| Crystal | Method | Remark | Electron barrier from the first layer into the second [eV] |
|---|---|---|---|
| junction between La$_{0.5}$Bi$_{0.5}$Al$_{0.75}$Sc$_{0.25}$O$_3$ and Ba$_{0.5}$Sr$_{0.5}$Zr$_{0.75}$Sn$_{0.25}$O$_3$, coherently strained to (001)-oriented LaScO$_3$ | an ML model of a dielectric-dependent hybrid + SOC | this method failed a lab check | 1.18 |
| junction between KTa$_x$Nb$_{1-x}$O$_3$ (x = 0.75) and Ca$_x$Pb$_{1-x}$TiO$_3$ (x = 0.5), coherently strained to (001)-oriented LaScO$_3$ | an ML model of a dielectric-dependent hybrid + SOC | this method failed a lab check | 0.05 |
| junction between KTaO$_3$ and NaSbO$_3$, coherently strained to (001)-oriented AgNbO$_3$ | an ML model of a dielectric-dependent hybrid + SOC | this method failed a lab check | -1.13 |
| junction between AgTaO$_3$ and SrHfO$_3$, coherently strained to (001)-oriented AgNbO$_3$ | an ML model of a dielectric-dependent hybrid + SOC | this method failed a lab check | 2.15 |
| β-In0.25Ga1.75O3/β-Al2O3 on β-Al0.75Ga1.25O3(001) | an ML model of a dielectric-dependent hybrid + SOC | this method failed a lab check | 2.12 |
| junction between β-(In$_x$Ga$_{1-x}$)$_2$O$_3$ (x = 0.25) and β-Ga$_2$O$_3$, coherently strained to (010)-oriented β-Al$_{0.25}$In$_{0.25}$Ga$_{1.5}$O$_3$ | an ML model of a dielectric-dependent hybrid + SOC | this method failed a lab check | 0.43 |
| junction between AgTaO$_3$ and Ba$_x$Ca$_{1-x}$TiO$_3$ (x = 0.5), coherently strained to (001)-oriented LSAT | an ML model of a dielectric-dependent hybrid + SOC | this method failed a lab check | -0.18 |
| KTaO3/AgTaO3 on CaZr0.75Hf0.25O3(001) | an ML model of a dielectric-dependent hybrid + SOC | this method failed a lab check | 0.14 |